Machine-learning estimates, not calculations

CdTe [F-43m], Ge(Cd) diffusing via V(Cd) carrying total charge 0, zinc-blende by ML-predicted r2SCAN → energy barrier for diffusion (excluding formation) 1.86 eV
SiC [P63mc], W_Si–V_Si complex carrying total charge +2, 4H by surrogate HSE06 → activation energy for migration 5.48 eV